Machine-learning estimates for known or invented materials (not simulated directly)

| Crystal | Symmetry | System | Functional | Antisite pair formation energy (nearby sites) [eV] |
|---|---|---|---|---|
| GaTe | Fm-3m | Ga and Te on each other's sites, charge: 0 | ML-r2SCAN+rVV10 | 1.2 |
| Co3Ru | P-6m2 | Co/Ru site exchange, charge: 0 | ML-DFT (r2SCAN) | -0.2 |
| Al3CuIr2Pt2Y2 | Pmma | Al/Cu site exchange, charge: 0 | ML-DFT (r2SCAN) | 0.5 |
| As2CaLiNi2 | P-3m1 | Li/Ca site exchange, charge: 0 | ML-DFT (r2SCAN) | 1.4 |